Surrogate-model predictions

- silicon, substitutional palladium neighboring cobalt at an interstitial site (Pd_Si–Co_i): ML-predicted HSE06 (remark: shallow levels aren't counted) trap level Et − Ev (−/0) 0.89 eV
- α-alumina (space group R-3c), lutetium atom occupying an aluminum lattice site neighboring a magnesium atom occupying an aluminum lattice site (Lu_Al–Mg_Al): ML-HSE06 pair binding energy for (Lu_Al–Mg_Al)^2+ from Lu_Al^+ + Mg_Al^+ (isolated defects minus complex) 0.17 eV
- zinc-blende InP (space group F-43m), C on P's site next to Ga on P's site: ML-HSE06 (remark: shallow levels aren't counted) trap level Et − Ev (+/3+) 0.31 eV
- sinoite (disilicon dinitride oxide), carbon atom occupying an oxygen lattice site neighboring a lutetium atom occupying a silicon lattice site (C_O–Lu_Si): ML-HSE06 pair binding energy for (C_O–Lu_Si)^+ from C_O^+ + Lu_Si^0 (isolated defects minus complex) 1.79 eV
- rutile titanium dioxide, germanium atom occupying a titanium lattice site neighboring a selenium atom occupying an oxygen lattice site (Ge_Ti–Se_O): estimated HSE06 pair binding energy for (Ge_Ti–Se_O)^4+ from Ge_Ti^0 + Se_O^4+ (isolated defects minus complex) 0.26 eV
- monoclinic gallium oxide, iron atom occupying a gallium lattice site neighboring a scandium atom occupying a gallium lattice site (Fe_Ga–Sc_Ga): ML-predicted HSE06 pair binding energy for (Fe_Ga–Sc_Ga)^+ from Fe_Ga^+ + Sc_Ga^0 (isolated defects minus complex) 0.11 eV
- 2H-tungsten diselenide, silicon atom occupying a tungsten lattice site neighboring a tantalum atom occupying a tungsten lattice site (Si_W–Ta_W): ML-estimated HSE06 (remark: shallow levels aren't counted) trap level Et − Ev (3−/2−) 1.24 eV
- magnesium oxide, aluminum atom occupying a magnesium lattice site neighboring an indium atom occupying a magnesium lattice site (Al_Mg–In_Mg): ML-HSE06 pair binding energy for (Al_Mg–In_Mg)^0 from Al_Mg^+ + In_Mg^0 + e⁻ (isolated defects minus complex) 0.43 eV